Values estimated by a neural network

GeSbS glass (atomic ratio Ge:Sb:S = 10:13:77) by ML-r²SCAN+D3 (remark: a learned potential made the glass) => predicted Eg (without band tails) 1.9 eV